| crystal | space group | method | magnetic moment [μB per atom] |
|---|---|---|---|
| Si11SnC11 | P1 | ML-DFT (PBEsol) | 0.00 |
| Sr4Tl2Cr2Mo6O21 | P-1 | ML-r2SCAN meta-GGA | 0.00 |
| Hg2Y2O5 | C2/m | ML-r2SCAN meta-GGA | 0.00 |
| Sc3Pt4Si4 | C2/m | ML-r²SCAN+rVV10 | 0.00 |